Neural-network predictions for known or invented materials

ML-r2SCAN+U+rVV10 predicts that the iron iridium bromide Fe2IrBr8 in Cm has a hole eff. mass of 6.8 m₀.
ML-DFT-r2SCAN predicts that the Ag-Au-Ga compound Ag4AuGa in Amm2 has a shear modulus G of 24.8 GPa.
ML-DFT-r2SCAN gives Ag1 Si8 Sr3 in R3m a plasma frequency of 3.32 eV.
ML-r2SCAN+rVV10 predicts that Ba2 Ca2 O2 S1 Te1 in P3m1 has a CBM effective mass of 0.52 m₀.